Machine-learning estimates, not calculations

With ML-predicted HSE06, we obtain for Be on Al's site next to Ge on Al's site in zinc-blende AlAs a binding energy evaluated at the conduction band's bottom of 0.36 eV. With ML-estimated HSE06, we obtain for the Na_Zn substitutional defect and the Re_Zn substitutional defect side by side in wurtzite ZnO [P63mc] a stabilization energy of the pair in Na_Zn(-1) + Re_Zn(+2) → Na_Zn–Re_Zn(+1) of 1.03 eV. With ML-estimated HSE06, we obtain for a nearest-neighbor pair of a Na atom at an interstitial site and substitutional Mo on the Sn sublattice in rutile SnO2 (remark: shallow levels aren't counted) a thermodynamic +3/+2 level above the valence band of 1.69 eV. Calculations on the 1NN complex of one Ge atom in place of a host Si atom with Fe at an interstitial site in 4H-SiC [P63mc] with ML-HSE06 yield a Fermi-level-dependent binding energy at mid-gap of -0.06 eV.